Surrogate-model predictions

crystal, functional, remark, interfacial work of separation [J/m²]
CoSi(100)/Ta(110), ML-r²SCAN+rVV10, -, 4.5
Ir(100)/CaHCl(001), ML-r²SCAN+rVV10, this method failed a lab check: work of separation, 0.7
NbC(100)/Si2N2O(110), ML-r²SCAN+rVV10, this method failed a lab check: work of separation, 1.3
Pm-3m LaSn3(100) on Fm-3m ThN(111), ML-r²SCAN+rVV10, -, 2.5
Fm-3m TbAs(100) on Fm-3m Co2MnSi(111), ML-r²SCAN+rVV10, -, 2.7
TiSi2(010) [Cmcm]/Pt2Ge3(201), ML-r²SCAN+rVV10, -, 2.8
BaPd(111)/ScB2(11-20), ML-r²SCAN+rVV10, -, 2.1
PdTe(10-10)/CaGeN2(001), ML-r²SCAN+rVV10, this method failed a lab check: work of separation, 0.9
CaMg2N2(10-11)/CuGaSe2(101), ML-r²SCAN+rVV10, -, 0.9
Ba2ZnN2(110)/CdSiAs2(101), ML-r²SCAN+rVV10, -, 0.7
TiPtSn(110)/c-BN(110), ML-r²SCAN+rVV10, -, 1.4
Ni3B(001)/CaHBr(001), ML-r²SCAN+rVV10, this method failed a lab check: work of separation, 0.4
ZrB12(100)/TiSi2(010) [Cmcm], ML-r²SCAN+rVV10, -, 4.1
ZrC(001) covered by Mo(110), ML-r²SCAN+rVV10, "this method has passed no lab check, and failed one on pairs that react", 3.5
CaIn2P2(0001)/RbAu(110), ML-r²SCAN+rVV10, -, 1.2
Fd-3m LiZn(111) on P4/mmm FePt(100), ML-r²SCAN+rVV10, -, 3.1
Ni2In3(01-11)/FeAl3Si2(001), ML-r²SCAN+rVV10, -, 2.4
La2BiO2(101)/MgCl2(0001), ML-r²SCAN+rVV10, this method failed a lab check: work of separation, 0.4
Fm-3m NdSe(100) on Pnma PdGe(011), ML-r²SCAN+rVV10, -, 1.6
TiSb2(101)/Ta4N5(100), ML-r²SCAN+rVV10, -, 2.1
C2/m ZnV2O6(001) on R-3c GaF3(10-14), ML-r²SCAN+rVV10, -, 0.8
bcc W(110)/LaGaO3(001), ML-r²SCAN+rVV10, this method failed a lab check: work of separation, 2.4
cubic C(100)/Ar(110), ML-r²SCAN+rVV10, -, 0.4
hexagonal MoTe2(0001)/KAuO2(010), ML-r²SCAN+rVV10, -, 0.2